Estimates, from a fitted model

# ML-estimated Vickers hardness H_V [HV]; ML-estimated volume per atom [Å³/atom]
CrFeLi: 201 13.74
Cr₀.₃₇V₂.₆₃Ga: 731 13.85
HoFeB₄: 1933 9.54
Hf₃Zr₂Sn₂C₃: 510 16.34
Ge2Cl2O: 117 23.7
Eu₄Dy₃Mg₂H₂₁: 467 11.20
Ta₀.₈V₀.₂C: 3514 10.74
Rh0.89Co0.04Ni0.04Ir0.03As2: 973 16.92
Hf4AlO3: 896 13.75
Y₀.₈₉La₀.₁₁: 55 33.4
Mn0.5375Ru1.6125Ni5B2: 759 10.42
TaGaMoW: 691 15.77
Cr0.195Ti0.065Hf0.37Zr0.37PdSn (F-43m): 522 19.49
TiHfWC₃: 2691 10.99
CaTe₇Ga₄: 257 30.9
PdNbTaTiZrC5: 1695 11.39